Learned estimates of DFT results for possibly hypothetical materials

ML-r2SCAN gives B2CoMg (Pnma) a predicted band gap of 0.0 eV. ML-r2SCAN gives Ta7Fe6Hg2H2 (P21/m) a shear modulus of 50 GPa. ML-r2SCAN+rVV10 gives Y8Bi7Te9 (I4/mmm) a bulk modulus of 60 GPa. ML-r2SCAN+rVV10 predicts that Br3La3O7Se2Zn6 (P-1) has an electron effective mass of 0.4 electron masses. ML-r2SCAN predicts that Ge(110) with a Ni2B overlayer has an interface energy of 1.0 J/m². ML-r2SCAN gives AgCu2La3 (P4/mmm) a plasma frequency of 4.8 eV. an ML model of a dielectric-dependent hybrid+SOC predicts that the Sr0.5Pb0.5Zr0.25Ti0.75O3/LaScO3 interface, coherently strained to (001)-oriented Ba0.5Pb0.5SnO3 (remark: this method failed a lab check) has an electron barrier from the first layer into the second of 2.6 eV. ML-HSE06 predicts that W3TeS5 (P321) has a predicted band gap of 1.2 eV. ML-r2SCAN+rVV10 gives glassy Hf0.49In0.16Se0.35 (remark: a learned potential made the glass) a density of 10.3 g/cm³. ML-r2SCAN+rVV10 with HSE06 band edges predicts that B3 AlSb(110) on triclinic Ca2V2O7(001) has a valence offset (film less substrate) of 3.7 eV. ML-r2SCAN predicts that Mg8Sc4Tc3Zn9 (C2/m) has a predicted band gap of 0.0 eV. ML-HSE06 predicts that an O monovacancy in Ce9Ge3Na16Ni6O39 (C2) (remark: further charges may be stable) has a transition level above valence band (+1/0) of 1.8 eV.